{"formula": "crystalline Al₃Ta deposited on HfO₂", "xc": "ML-r²SCAN", "remark": "a learned potential made the glass", "W_sep (unrelaxed) [J m⁻²]": 2.1}
{"formula": "Fe3Al on amorphous HfO2", "xc": "ML-r²SCAN", "remark": "a learned potential made the glass", "W_sep (unrelaxed) [J m⁻²]": 2.3}
{"formula": "Al3Ca on amorphous SiO2", "xc": "ML-r²SCAN", "remark": "a learned potential made the glass", "W_sep (unrelaxed) [J m⁻²]": 1.6}
{"formula": "crystalline RuAl deposited on Al₂O₃", "xc": "ML-r²SCAN", "remark": "a learned potential made the glass", "W_sep (unrelaxed) [J m⁻²]": 2.0}